Surrogate-model predictions

When Fm-3m Cu(111) on Cmcm NiB(010) is calculated with ML-predicted r2SCAN+rVV10, the W_sep is 3.07 J/m2. We ran ML-predicted r2SCAN+rVV10 on Pm-3m KMgF3(100) on I4/mmm SrO2(001) and found that its W_sep is 0.45 J/m2.